The ML-estimated room-temperature resistivity of Ce3Sn0.6In0.4C0.934N0.025 is close to 170 μΩ·cm.
The ML-estimated room-temperature resistivity of cubic Co3NiC [Pm-3m] is close to 275 μΩ·cm.